Estimated by a model fitted to DFT

Formula & Functional & Remark & Work of separation [J/m²] \\
\hline
film of Pnma CsPbBr3(010) on Fdd2 Sr3As4(010) & ML-predicted r²SCAN+rVV10 & - & 0.91 \\
Pm-3m MgPd(110) on P21/c MoO2(10-1) & ML-predicted r²SCAN+rVV10 & - & 1.6 \\
film of Pnma Pt2Ge3(201) on P6222 TaGe2(10-10) & ML-predicted r²SCAN+rVV10 & - & 2.6 \\
Im-3m Mo(110) on I-42m Zr3GeO8(001) & ML-predicted r²SCAN+rVV10 & this method failed a lab check: work of separation & 2.41 \\
P42/mnm RuO2(100) on P63/mmc Ti2GaN(10-10) & ML-predicted r²SCAN+rVV10 & - & 2.87 \\
film of I4/mcm Mo5Si3(101) on C2/m Nb2Se(100) & ML-predicted r²SCAN+rVV10 & - & 2.75 \\
Fm-3m Pd(100) on P6/mmm FeSn(10-10) & ML-predicted r²SCAN+rVV10 & - & 3.54 \\
film of Pm-3m HfRu(100) on P21/c TaON(100) & ML-predicted r²SCAN+rVV10 & this method failed a lab check: work of separation & 3.55 \\
I41/amd YSi2(001) on P6/mmm HfB2(0001) & ML-predicted r²SCAN+rVV10 & - & 4.33 \\
film of Pm-3m YZn(100) on Fm-3m SnTe(110) & ML-predicted r²SCAN+rVV10 & this method failed a lab check: work of separation & 2.13 \\
film of Pm-3m Ti3AlN(100) on P63/mmc Be(10-11) & ML-predicted r²SCAN+rVV10 & - & 2.92 \\
film of P6222 NbGe2(0001) on F-43m GaSb(100) & ML-predicted r²SCAN+rVV10 & this method failed a lab check: work of separation & 1.62 \\